ML estimates for materials that may not exist

ML-r²SCAN gives MnCuCd₂F₈ in Cmmm an effective mass of holes of 4.0 m_0.

ML-r2SCAN+U gives Mo₃Cd₂MgSr₉O₁₈ in R3̄c an effective mass of holes of 8.5 m_0.

ML-r²SCAN gives Al₂In₃N₅ in P2₁ an effective mass of holes of 1.56 m_0.

ML-r2SCAN+U+rVV10 predicts that V₂GaCl₆ in C2/m has an effective mass of holes of 4.7 m_0.